Calculated results with some random noise added

## baddeleyite-type hafnium oxide, F_i–Y_Hf
approximate HSE06 hybrid DFT results
remark: the host may rearrange around Y_Hf–F_i(-1); Y_Hf–F_i can rearrange into a lower defect; the host may rearrange around F_i(0); F_i can rearrange into a lower defect
binding energy of the complex (Y_Hf^{-} + F_i^{0} -> (Y_Hf–F_i)^{-}, positive if bound): 0.58 eV

## h-boron nitride in P63/mmc, hexagonal, C_N–C_B
approximate HSE06 hybrid DFT results
binding energy of the complex (neutral pair from neutral constituents, positive if bound): 4.6 eV

## wurtzite GaN in P63mc, As on N's site next to Sn on Ga's site
approximate HSE06 hybrid DFT results
binding energy of the complex (Fermi level at the conduction band minimum, positive if bound): -0.24 eV

## zinc oxide (ZnO), Si_Zn–Mg_Zn
approximate HSE06 hybrid DFT results
binding energy of the complex (Mg_Zn^{0} + Si_Zn^{2+} -> (Mg_Zn–Si_Zn)^{2+}, positive if bound): -0.16 eV

## alpha-quartz silica, S_O–Hf_Si
approximate HSE06 hybrid DFT results
binding energy of the complex (neutral pair from neutral constituents, positive if bound): -0.24 eV

## silicon (Si), B_Si–Au_Si
approximate HSE06 hybrid DFT results
binding energy of the complex (Au_Si^{0} + B_Si^{-} -> (Au_Si–B_Si)^{-}, positive if bound): 0.19 eV

## IGZO (InGaZnO4) in P2/m, monoclinic, v_In–Sn_Ga, modeled as an ordered alloy
approximate HSE06 hybrid DFT results
remark: Sn_Ga–v_In(0) can rearrange into a lower defect; Sn_Ga–v_In can rearrange into a lower defect; the host may rearrange around v_In(0)
binding energy of the complex (neutral pair from neutral constituents, positive if bound): 1.93 eV

## cubic yttrium oxide in Ia-3, cubic, O_i–Zr_Y
approximate HSE06 hybrid DFT results
binding energy of the complex (Zr_Y^{+} + O_i^{0} -> (Zr_Y–O_i)^{+}, positive if bound): -0.14 eV

## wurtzite AlN in P63mc, Ge on Al's site next to Zn on Al's site
approximate HSE06 hybrid DFT results
binding energy of the complex (Ge_Al^{+} + Zn_Al^{-} -> (Ge_Al–Zn_Al)^{0}, positive if bound): 0.47 eV

## monoclinic zirconia, v_Zr–Hf_Zr
approximate HSE06 hybrid DFT results
remark: the host may rearrange around Hf_Zr–v_Zr(0); Hf_Zr–v_Zr can rearrange into a lower defect; the host may rearrange around v_Zr(0); v_Zr can rearrange into a lower defect
binding energy of the complex (neutral pair from neutral constituents, positive if bound): -0.05 eV

## alpha-quartz germanium dioxide, N_O–F_O
approximate HSE06 hybrid DFT results
remark: the host may rearrange around F_O–N_O(+3); F_O–N_O(+3) may not be converged; the host may rearrange around N_O(+2)
binding energy of the complex (F_O^{+} + N_O^{2+} -> (F_O–N_O)^{3+}, positive if bound): -0.61 eV

## cubic BAs in F-43m, vacancy of As next to a vacancy of B
approximate HSE06 hybrid DFT results
remark: v_As–v_B(-1) can rearrange into a lower defect; v_As–v_B can rearrange into a lower defect; v_As(0) can rearrange into a lower defect
binding energy of the complex (Fermi level in the middle of the gap, positive if bound): 2.54 eV

## 2H-tungsten diselenide, v_Se–Re_W
approximate HSE06 hybrid DFT results
remark: the donor level of Re_W is probably too deep
binding energy of the complex (Re_W^{0} + v_Se^{0} -> (Re_W–v_Se)^{0}, positive if bound): 0.57 eV

## tetragonal rutile tin dioxide, N_O–F_O
approximate HSE06 hybrid DFT results
binding energy of the complex (Fermi level at the conduction band minimum, positive if bound): 0.97 eV

## tungstenite (tungsten disulfide) in P63/mmc, hexagonal, H_i–v_S
approximate HSE06 hybrid DFT results
binding energy of the complex (neutral pair from neutral constituents, positive if bound): 2.15 eV

## 4H-SiC in P63mc, Ge on Si's site next to interstitial C
approximate HSE06 hybrid DFT results
binding energy of the complex (neutral pair from neutral constituents, positive if bound): -0.58 eV

## α-Al2O3 in R-3c, La on Al's site next to Zn on Al's site
approximate HSE06 hybrid DFT results
binding energy of the complex (Fermi level at the conduction band minimum, positive if bound): -0.21 eV

## gallium phosphide (GaP), v_P–Si_Ga
approximate HSE06 hybrid DFT results
remark: Si_Ga–v_P can rearrange into a lower defect; v_P can rearrange into a lower defect
binding energy of the complex (Si_Ga^{+} + v_P^{+} -> (Si_Ga–v_P)^{2+}, positive if bound): -0.2 eV

## beta-Ga2O3 in C2/m, F on O's site next to Mg on Ga's site
approximate HSE06 hybrid DFT results
binding energy of the complex (neutral pair from neutral constituents, positive if bound): 3.96 eV

## zinc blende SiGe in F-43m, cubic, v_Si–C_Si, modeled as an ordered alloy
approximate HSE06 hybrid DFT results
remark: C_Si–v_Si(0) can rearrange into a lower defect; C_Si–v_Si can rearrange into a lower defect; C_Si(0) can rearrange into a lower defect
binding energy of the complex (neutral pair from neutral constituents, positive if bound): -0.12 eV

## bixbyite indium oxide in Ia-3, cubic, Zr_In–C_O
approximate HSE06 hybrid DFT results
remark: C_O–Zr_In(+2) has rearranged away from the named sites
binding energy of the complex (C_O^{2+} + Zr_In^{+} + e⁻ -> (C_O–Zr_In)^{2+}, positive if bound): -0.19 eV

## 2H-molybdenum disulfide in P63/mmc, hexagonal, P_S–N_S
approximate HSE06 hybrid DFT results
remark: N_S–P_S(-2) has its parts in two layers
binding energy of the complex (N_S^{-} + P_S^{-} -> (N_S–P_S)^{2-}, positive if bound): 0.02 eV

## magnesium oxide (MgO), v_O–N_O
approximate HSE06 hybrid DFT results
binding energy of the complex (N_O^{0} + v_O^{2+} -> (N_O–v_O)^{2+}, positive if bound): 0.79 eV

## indium phosphide (InP), Zn_In–C_P
approximate HSE06 hybrid DFT results
binding energy of the complex (neutral pair from neutral constituents, positive if bound): 0.2 eV